# Estimates from a network trained on simulations for materials that may not exist (not first-principles results)

[ML-r2SCAN] Tm(SO3)Cl [Pnma], calculated at 300 K: κL (isotopically pure) = 2.22 W m-1 K-1
[ML-r2SCAN] BaPbTi2O6 [R3m], calculated at 300 K: κL (isotopically pure) = 2.71 W m-1 K-1
[ML-r2SCAN+rVV10] LiTlTe2 [I-42d], at 300 K: κL (isotopically pure) = 1.71 W m-1 K-1
[ML-r2SCAN] RuSbAs [Pmn21], calculated at 300 K: κL (isotopically pure) = 24.2 W m-1 K-1
[ML-r2SCAN+rVV10] CdIn7SbSe10 [P2/m]: directionally averaged lattice thermal conductivity κl at 300 K for a monoisotopic composition (Peierls–Boltzmann equation, r2SCAN) = 1.39 W m-1 K-1
[ML-r2SCAN+rVV10] LiMnPaS4 [Imma], calculated at 300 K: κL (isotopically pure) = 2.65 W m-1 K-1
[ML-r2SCAN+U] ZnCoTmO4 [P-1], calculated at 300 K: κL (isotopically pure) = 12.2 W m-1 K-1
[ML-r2SCAN] K7Al14Ga2P7Se19 [R3], calculated at 300 K: κL (isotopically pure) = 0.89 W m-1 K-1